At the ML-r²SCAN level, Zr5Si3 on O-terminated diamond(110) shows an interface energy of -3.30 J/m^2. According to ML-r²SCAN, a PdSn contact on ZnS(001) has an interface energy of 1.12 J/m^2. At the ML-r²SCAN level, a ZrGe2 contact on AlSb(001) shows an interface energy of 0.59 J/m^2. According to ML-r²SCAN, a Mo8P5 contact on c-BN(001) has an interface energy of 4.38 J/m^2. According to ML-r²SCAN, a TaPt3 contact on diamond(001) has an interface energy of 4.55 J/m^2. At the ML-r²SCAN level, a ScRh3 contact on InP(110) shows an interface energy of -0.54 J/m^2. At the ML-r²SCAN level, a Nb3Os contact on Ge(001) shows an interface energy of 0.79 J/m^2. At the ML-r²SCAN level, a Pt3Pb contact on β-Ga2O3(010) shows an interface energy of 1.42 J/m^2. According to ML-r²SCAN, a TiH2 contact on 4H-SiC(0001) has an interface energy of 0.96 J/m^2. According to ML-r²SCAN, a Ru2B3 contact on BeTe(001) has an interface energy of 1.43 J/m^2. According to ML-r²SCAN, a Ti2Pd3 contact on 4H-SiC(000-1) has an interface energy of 1.50 J/m^2. According to ML-r²SCAN, a ZrGa2 contact on AlN(000-1) has an interface energy of 2.12 J/m^2.